Surrogate-model predictions for known or invented materials:

When rhombohedral Tl2ZrTeO6(01-12) [No. 146] (from the bulk band edges) is calculated with ML-r2SCAN meta-GGA, the ionization potential is 5.54 eV.

When monoclinic SiAs2Se5(10-2) [No. 5] (from the bulk band edges) is calculated with ML-r2SCAN+rVV10, the ionization potential is 5.62 eV.

When monoclinic SrY3HfN5(131) [No. 10] (from the bulk band edges) is calculated with ML-r2SCAN meta-GGA, the ionization potential is 3.12 eV.

When monoclinic CuCrF6(10-1) [No. 8] (from the bulk band edges) is calculated with ML-HSE06 hybrid DFT, the ionization potential is 10.00 eV.

We ran ML-HSE06 hybrid DFT on the (001) surface of Cd3(BO3)2 [Pnnm] (from the bulk band edges) and found that its ionization potential is 6.16 eV.

When the (-111) surface of ZnFe(O2)F5 [P1] (from the bulk band edges) is calculated with ML-HSE06 hybrid DFT, the ionization potential is 9.41 eV.

We ran ML-r2SCAN meta-GGA on orthorhombic TeO3(100) [No. 19] (from the bulk band edges) and found that its ionization potential is 9.46 eV.

We ran ML-r2SCAN meta-GGA on the (11-20) surface of Na6CoTe4 [P63mc] (from the bulk band edges) and found that its ionization potential is 3.73 eV.

When monoclinic NaLaO2(001) [No. 14] (from the bulk band edges) is calculated with ML-HSE06 hybrid DFT, the ionization potential is 5.17 eV.

We ran ML-HSE06 hybrid DFT on rhombohedral BaSeF6(01-12) [No. 166] (from the bulk band edges) and found that its ionization potential is 7.58 eV.

When orthorhombic Ba3AlSb3(100) [No. 64] (from the bulk band edges) is calculated with ML-r2SCAN+rVV10, the ionization potential is 3.48 eV.

When trigonal NaLaFe(CN)6(10-10) [No. 163] (from the bulk band edges) is calculated with ML-HSE06 hybrid DFT, the ionization potential is 6.98 eV.